Machine-learning estimates, not calculations

| Compound | Symmetry | System | Method | Result |
|---|---|---|---|---|
| o-HfO2 | Pca21 | S substituting for O adjacent to an extra Na atom between lattice sites | ML-estimated HSE06 | pair binding energy (S_O(-1) + Na_i(-1) → S_O–Na_i(-2)) 0.49 eV |
| 4H-silicon carbide | - | pair made of interstitial vanadium and Pt substituting for C | ML-estimated HSE06 | pair binding energy for (Pt_C-vanadium_i)[2+] formed from Pt_C[+] + vanadium_i[+] (energy cost of separating the pair) 1.4 eV |